ML estimates for real and hypothetical materials

formula  functional  remark  threshold shift [V]
SiO2/HfO2 (amorphous, oxide dipole layer with Ga/La = 75/25)  ML-DFT (r2SCAN)  a learned potential made the glass; this method failed a lab check; the HfO2 is largely crystalline  -0.154
amorphous SiO2/HfO2 with an oxide layer of 75% Eu and 25% Be  ML-DFT (r2SCAN)  a learned potential made the glass; this method failed a lab check; the HfO2 is largely crystalline  -0.345
SiO2/HfO2 (amorphous, oxide dipole layer with Al/Te = 75/25)  ML-DFT (r2SCAN)  a learned potential made the glass; this method failed a lab check; the HfO2 is largely crystalline  -0.069
SiO2/HfO2 (amorphous, oxide dipole layer with Rb/Tl = 50/50)  ML-DFT (r2SCAN)  a learned potential made the glass; this method failed a lab check; the HfO2 is largely crystalline  -1.617
SiO2/HfO2 (amorphous, oxide dipole layer with La/Te = 75/25)  ML-DFT (r2SCAN)  a learned potential made the glass; this method failed a lab check; the HfO2 is largely crystalline  -0.617
SiO2/HfO2 (amorphous, oxide dipole layer with Lu/La = 75/25)  ML-DFT (r2SCAN)  a learned potential made the glass; this method failed a lab check; the HfO2 is largely crystalline  -0.348
SiO2/HfO2 (amorphous, oxide dipole layer with Ga/Nb = 75/25)  ML-DFT (r2SCAN)  a learned potential made the glass; this method failed a lab check; the HfO2 is largely crystalline  0.091
amorphous SiO2/HfO2 with an oxide layer of 75% Pa and 25% Yb  ML-DFT (r2SCAN)  a learned potential made the glass; this method failed a lab check; the HfO2 is largely crystalline  -0.133
amorphous SiO2/HfO2 with an oxide layer of 75% Ho and 25% Zr  ML-DFT (r2SCAN)  a learned potential made the glass; this method failed a lab check; the HfO2 is largely crystalline  -0.278
SiO2/HfO2 (amorphous, oxide dipole layer with V/La = 75/25)  ML-DFT (r2SCAN)  a learned potential made the glass; this method failed a lab check; the HfO2 is largely crystalline  -0.323
amorphous SiO2/HfO2 with a dipole layer of Gd oxide  ML-DFT (r2SCAN)  a learned potential made the glass; this method failed a lab check; the HfO2 is largely crystalline  -0.446
SiO2/HfO2 (amorphous, oxide dipole layer with Zr/Ra = 75/25)  ML-DFT (r2SCAN)  a learned potential made the glass; this method failed a lab check; the HfO2 is largely crystalline  -0.493
SiO2/HfO2 (amorphous, oxide dipole layer with Tb/In = 50/50)  ML-DFT (r2SCAN)  a learned potential made the glass; this method failed a lab check; the HfO2 is largely crystalline  -0.269
amorphous SiO2/HfO2 with an oxide layer of 75% V and 25% Sm  ML-DFT (r2SCAN)  a learned potential made the glass; this method failed a lab check; the HfO2 is largely crystalline  -0.259
amorphous SiO2/HfO2 with an oxide layer of 75% Sn and 25% Ba  ML-DFT (r2SCAN)  a learned potential made the glass; this method failed a lab check; the HfO2 is largely crystalline  -0.442
amorphous SiO2/HfO2 interface with 10.9×10¹⁴ cations per cm² (50% Lu, 50% La) added as an oxide layer  ML-DFT (r2SCAN)  a learned potential made the glass; this method failed a lab check; the HfO2 is largely crystalline  -0.449